Estimates from a network trained on simulations (not calculations).

With ML-DFT (r2SCAN), we obtain for Y<sub>5</sub>Pd<sub>4</sub>Al<sub>6</sub> (Immm, #71) a states at the Fermi level of 0.525 per eV per atom.

Calculations on ScTa<sub>5</sub>N<sub>6</sub> (C2/m, #12) with ML-DFT (r2SCAN) yield a states at the Fermi level of 0.330 per eV per atom.

Calculations on ZrIr<sub>4</sub>B<sub>4</sub> (P4<sub>2</sub>/nmc, #137) with ML-DFT (r2SCAN) yield a states at the Fermi level of 0.277 per eV per atom.

With ML-DFT (r2SCAN), we obtain for NiRu<sub>4</sub>Ir<sub>7</sub> (I-4c2, #120) a states at the Fermi level of 0.94 per eV per atom.

With ML-DFT (r2SCAN), we obtain for Sr<sub>3</sub>Pt<sub>4</sub>Pd<sub>4</sub> (Immm, #71) a states at the Fermi level of 0.522 per eV per atom.

Calculations on Fe<sub>7</sub>Pd<sub>5</sub>P<sub>4</sub> (P1, #1) with ML-DFT (r2SCAN) yield a states at the Fermi level of 0.434 per eV per atom.

With ML-DFT (r2SCAN), we obtain for Mg<sub>2</sub>Ag<sub>5</sub>Ga (Pbam, #55) a states at the Fermi level of 0.259 per eV per atom.

Calculations on TiNiSb (F-43m, #216) with ML-DFT (r2SCAN) yield a states at the Fermi level of 0.74 per eV per atom.

Calculations on Ca<sub>3</sub>Ni<sub>2</sub> (R-3, #148) with ML-DFT (r2SCAN) yield a states at the Fermi level of 0.554 per eV per atom.

With ML-DFT (r2SCAN), we obtain for La5Zn2Mg5 (C2/m) a states at the Fermi level of 0.86 per eV per atom.

Calculations on LaMo<sub>3</sub>Cu<sub>2</sub> (Cmmm, #65) with ML-DFT (r2SCAN) yield a states at the Fermi level of 0.682 per eV per atom.

With ML-DFT (r2SCAN), we obtain for ScCo<sub>2</sub>Sn<sub>4</sub>MoSe<sub>16</sub> (P4/mmm, #123) a states at the Fermi level of 0.240 per eV per atom.

Calculations on Sr<sub>4</sub>ScIn<sub>2</sub>CuAu<sub>4</sub> (Cmcm, #63) with ML-DFT (r2SCAN) yield a states at the Fermi level of 0.600 per eV per atom.

Calculations on Hf<sub>4</sub>PTe<sub>2</sub>S (P2/m, #10) with ML-DFT (r2SCAN) yield a states at the Fermi level of 0.356 per eV per atom.

With ML-DFT (r2SCAN), we obtain for Na<sub>3</sub>NpTi<sub>2</sub>Pt<sub>3</sub>Se<sub>10</sub> (C2/m, #12) a states at the Fermi level of 0.196 per eV per atom.

With ML-DFT (r2SCAN), we obtain for Rh4SB3 (Pmmm) a states at the Fermi level of 0.334 per eV per atom.